Machine-learning estimates (not first-principles results):

Co2AlO (P63/mmc), O migration by the interstitial mechanism, path: the easiest / ML-r²SCAN on a learned potential's paths / migration barrier: 1.3 eV
Mg₂ZrN₂ (P3̄m1, trigonal) / ML-r2SCAN / formation energy: -1.2 eV per atom
CaSiS₃ (Pnma, orthorhombic), at 300 kelvin / ML-r²SCAN+rVV10 / isotopically pure lattice thermal conductivity: 2.4 W/(m K)
HgZn₂S₃ (Cmc2₁, orthorhombic) / ML-r²SCAN and r²SCAN+rVV10 / electronic permittivity: 6.2
Ag (Fm3̄m, cubic), Te in dilute solid solution / ML-r2SCAN / heat of solution from its element: 0.3 eV
Y₄SiS₃ (I4/mmm, tetragonal), (110) face / ML-r2SCAN / surface energy: 0.9 J/m²
bilayer TiTaS4 / ML-r²SCAN+rVV10 (remark: this method failed a lab check) / work of separation: 0.34 J/m²
RbCr₂IO₈ (Pbam, orthorhombic) / ML-r2SCAN / predicted band gap: 1.4 eV
Na₂Li₂Ge₉O₂₀ (C2/m, monoclinic) / ML-r²SCAN+U / predicted band gap: 3.6 eV
Cs8O(C3)3(SeO4)F (P1) / ML-r²SCAN+rVV10 / bulk modulus: 17 GPa
SbCdS₃ (P2₁/c, monoclinic) / ML-HSE06 / predicted band gap: 2.1 eV
TaFe₂Te₂ bilayer / ML-r²SCAN+rVV10 (remark: this method failed a lab check) / work of separation: 0.37 J/m²
amorphous Pt₀.₈₂Mo₀.₁₈ / ML-r2SCAN (remark: a learned potential made the glass) / density: 14.6 g/cm³
single-layer WS₂ supported on Cd (0001) / ML-r²SCAN+rVV10 with HSE06 band edges (remark: this method failed a lab check) / electron barrier: 0.3 eV
Ca₇MgMn₁₅BeP₁₆ (P1, triclinic) / ML-r2SCAN / predicted band gap: 0.6 eV
Y₃Cu₂Zn₄ (C2/m, monoclinic) / ML-r2SCAN / shear modulus: 30 GPa
SrGaH₅ (P2₁, monoclinic) / ML-HSE06 / electronic permittivity: 3.6
Hf2Zn2Co2GaTi (P-4m2) / ML-r2SCAN / predicted band gap: 0.0 eV
amorphous Mo₀.₃₁Ge₀.₁₁Sb₀.₀₂Te₀.₅₆ / ML-r²SCAN with HSE06's shift (remark: a learned potential made the glass; this method failed a lab check) / predicted Tauc gap: 1.3 eV
Li₈Eu₃Si₄PbO₁₆ (Pm, monoclinic) / ML-r2SCAN / hole mass: 48 m_e
LaRhGe₂ (Cmcm, orthorhombic) / ML-r2SCAN / phonon-limited resistivity at 300 K: 34 μΩ cm
Ti₂PdSi₃ (P6₃/mmc, hexagonal), (101̄3) face / ML-r2SCAN / surface energy: 1.6 J/m²
MgAl₁₀O₁₆ (R3m, rhombohedral) / ML-r²SCAN+rVV10 / formation energy: -3.3 eV per atom
K₂AuAl (R3m, rhombohedral), (0001) face / an ML model of the study of adsorption in HSE06 (starting from r²SCAN's structures) / adsorption energy of Cl by HSE06: -2.1 eV